Properties predicted by machine learning for materials that may not exist (not simulated directly):

1. Ti3Se2 (Aem2), neutral Ti vacancy, Ti-rich: ML-r2SCAN ΔM_tot 0.30 μ_B
2. LaS2 (C2/c), neutral S vacancy, S-rich: ML-r2SCAN+rVV10 ΔM_tot 0.00 μ_B